Surrogate-model predictions

Pnma Ru2Si(010)/R-3m RbLuO2(10-14) by surrogate r²SCAN+rVV10 (remark: this method failed a lab check: work of separation) => separation work 0.89 J m-2
P6_222 TaGe2(10-11)/P-6m2 ZrTe(10-11) by surrogate r²SCAN+rVV10 => separation work 2.52 J m-2
P-6m2 MoC(10-10)/Pm-3m LaCd(111) by surrogate r²SCAN+rVV10 => separation work 2.99 J m-2
P63mc MoN(10-10) on Fm-3m VN(100) by surrogate r²SCAN+rVV10 => separation work 2.84 J m-2